Dy2Ta3BiO12 in P2/m by ML-hybrid DFT (HSE06) (remark: 4f levels left out) => estimated VBM–CBM gap 4.36 eV
La2W3O12 in C2/c by ML-hybrid DFT (HSE06) => estimated VBM–CBM gap 5.56 eV
trigonal Ca10(AsO4)6S in P-3 by ML-hybrid DFT (HSE06) => estimated VBM–CBM gap 4.42 eV
Rb2PuSe2F in P21212 by ML-hybrid DFT (HSE06) => estimated VBM–CBM gap 2.35 eV